Estimated by a model fitted to DFT

crystal; theory; remark; result
Pb(001) on TiO2(101) (anatase structure); estimated r2SCAN+rVV10; this method failed a lab check: a work of adhesion's change between two substrates; work of separation (WoS) 0.4 J/m²
rhombohedral RbLaS₂ (10-14) covered by tetragonal Ta₂Ni (211); estimated r2SCAN+rVV10; this method failed a lab check: work of separation; work of interfacial separation 1.6 J/m²